- cubic Pd6AuSb in No. 225: ML-DFT-r2SCAN elastic shear modulus 39.3 GPa